Compound	Space group	System	Functional	Remark	Result
Mo5Si3 on α-Ga2O3(0001)	-	-	ML-r²SCAN with HSE06 band edges	this method failed a lab check	φBn 0.7 eV
Sr2PtTiO6 (strontium platinum titanium oxide)	I4/m	-	ML-HSE06	-	predicted energy band gap 2.6 eV
Li2AlYFe2H12	I-42d	temperature: 300	ML-r2SCAN	-	r2SCAN-BTE orientationally averaged lattice thermal conductivity at 300 K in the isotopically pure limit 3 W/m-K
Ra2MgB6O12	R-3	V_Mg^×, Mg-rich chemical potentials	ML-r2SCAN	-	E_form 11.0 eV
NbI2 homobilayer	-	-	ML-r²SCAN+rVV10	this method failed a lab check	interlayer separation energy 0.24 J m-2
yttrium oxycyanamide	P-3m1	one nitrogen and one oxygen atom with their lattice sites swapped, charge: 0	ML-r2SCAN	-	defect formation energy E_form of a closely spaced antisite pair 3.1 eV
Sc3InN(100)/Ba4Ta2O9(0001) contact	-	-	ML-r²SCAN+rVV10 with HSE06 band edges	this method failed a lab check	φBn 1.7 eV
(221)-oriented C3Mn surface	Pm-3n	-	ML-r2SCAN	-	work function φ 4.3 eV
Ti2SeS homobilayer	-	-	ML-r²SCAN+rVV10	this method failed a lab check	interlayer separation energy 0.46 J m-2
ZnAlRhO4 (zinc aluminum rhodium oxide)	Imma	-	ML-r2SCAN	without LO-TO splitting	highest phonon wavenumber at q = 0 (without LO–TO splitting) 702 cm⁻¹
amorphous SiO2/HfO2 with an oxide layer of 50% Gd and 50% Y	-	-	ML-r2SCAN	a learned potential made the glass; this method failed a lab check; the HfO2 is largely crystalline	gate threshold voltage shift -0.43 V
Li2O2	Cmce	-	ML-r2SCAN	-	me* 1.1 m₀
La4Ni3N5 (lanthanum nickel nitride)	C2/m	-	ML-r2SCAN	-	ħω_p 1.8 eV
intermetallic ThSc2Mg	Fm-3m	-	ML-r2SCAN	-	bulk modulus B 51 GPa
Gd4NiS3 (gadolinium nickel sulfide)	R-3m	-	ML-HSE06	-	predicted energy band gap 0.0 eV
K6Fe2Ir3Br4Cl17	C2	-	ML-HSE06	-	predicted energy band gap 2.1 eV